# A fitted model's guesses for materials that may not exist (not calculations)

When Si$_{2}$Mg (C2/m) is calculated with ML-DFT (r2SCAN), the plasmonic quality factor −ε$_{1}$/ε$_{2}$ at 633 nm is 0.05.
When magnesium scandium titanium oxide (Mg$_{13}$Sc$_{2}$Ti$_{2}$O$_{21}$) (P1) is calculated with ML-DFT (r2SCAN), the predicted dE_g^dir/d ln V is -0.33 eV.
When TiP$_{2}$Se$_{6}$ (Fdd2) (at 300 K) is calculated with ML-DFT (r2SCAN), the median lifetime of heat-carrying phonons is 17.8 ps.
We ran ML-r2SCAN with HSE06's shift on (SiO$_{2}$)$_{0.964}$(P$_{2}$O$_{5}$)$_{0.036}$ glass (remark: a learned potential made the glass; this method failed a lab check) and found that its RI at 633 nm is 1.469.
When lanthanum magnesium nickel silicide (La$_{2}$MgNi$_{4}$Si$_{3}$) (P$\bar{4}$m2) is calculated with ML-DFT (r2SCAN), the imaginary part of the relative permittivity at 633 nm is 15.3.
When YBiF6 (Amm2) is calculated with ML-hybrid DFT (HSE06), the normal-incidence reflectivity from ε$_{∞}$ is 0.0621.
We ran ML-DFT (r2SCAN) on TiMn$_{2}$Ga$_{5}$ intermetallic (I4/mmm) and found that its ħω of the lowest plasmon is 15.7 eV.
We ran ML-DFT (r2SCAN) on Ti5Co6Cu (Immm) and found that its single-crystal elastic constant C12 is 108 GPa.
When cesium lanthanum scandium selenide (Cs$_{3}$LaSc$_{2}$Se$_{6}$) (C2/m) is calculated with ML-r2SCAN+rVV10, the E$_{coh}$ is 4.55 eV atom⁻¹.
When LiBTeO$_{5}$ (Cc) is calculated with ML-DFT (r2SCAN), the cell volume per atom is 10.00 Å³ per atom.
When potassium titanium copper sulfide (K$_{7}$Ti$_{2}$Cu$_{28}$S$_{31}$) (P$\bar{3}$m1) is calculated with ML-r2SCAN+rVV10, the ε$_{2}$ at 1 eV excluding the intraband (Drude) term is 3.49.
We ran ML-r2SCAN+rVV10 shifted to the HSE06 gap on KAtCl$_{4}$ (I4/mcm) and found that its real part of the complex refractive index at 589 nm is 2.05.
When Cs2BaPa2S7 (I4/mmm) is calculated with ML-r2SCAN+rVV10, the m$_{h}$* (ab plane) is 1.01 mₑ.
When strontium palladium antimonide (SrPd$_{5}$Sb$_{2}$) (Immm) is calculated with ML-DFT (r2SCAN), the density of states at the Fermi energy is 0.580 per eV per atom.
When Ta$_{3}$FeAu$_{4}$ intermetallic (Pmmm) is calculated with ML-DFT (r2SCAN), the largest magnetic moment from the spin density integrated over an atomic sphere is 2.81 Bohr magnetons.
When K$_{5}$Li$_{5}$Se$_{4}$BrCl (P$\bar{1}$) is calculated with ML-r2SCAN+rVV10, the T$_{D}$ is 258 K.
When La5Mg4Zn4 (I4/m) is calculated with ML-DFT (r2SCAN), the hyperbolic bandwidth is 0.000 eV.
We ran ML-DFT (r2SCAN) on Co$_{2}$RhAl intermetallic (Fm$\bar{3}$m) and found that its highest magnetic moment on any atom is 2.01 Bohr magnetons.
When Ba2NiScP2 (P-6m2) is calculated with ML-DFT (r2SCAN), the absorption cross section per particle volume (C$_{abs}$/V) for a small sphere immersed in water, 700 to 1350 nm is 7.88 μm²/μm³.
When barium neptunium nitride (BaNp$_{2}$N$_{4}$) (Fd$\bar{3}$m) is calculated with ML-DFT (r2SCAN), the minimum unscreened plasma energy over polarizations is 0.85 eV.
When Tl$_{3}$Zn$_{4}$Ag$_{3}$Rh$_{2}$O$_{12}$ (P$\bar{1}$) is calculated with ML-r2SCAN shifted to the HSE06 gap, the refractive index extrapolated to infinite wavelength is 2.72.
When nitrogen incorporated on the oxygen sublattice in Li$_{2}$Mg$_{2}$(SO$_{4}$)$_{3}$ (Pbcn) (in the growth that favours it most) is calculated with ML-r2SCAN with HSE06 band edges (remark: further charges may be stable), the defect formation energy at the valence band maximum (q = +1) is 2.59 eV.
We ran ML-r2SCAN+rVV10 on silver scandium iron selenide (Ag$_{2}$ScFeSe$_{4}$) (I$\bar{4}$) and found that its lattice vibrational free energy at 1000 K is -485 meV per atom.
We ran ML-DFT (r2SCAN) on Ca4Ga3Ge4 (C2/m) and found that its maximum plasma frequency is 3.55 eV.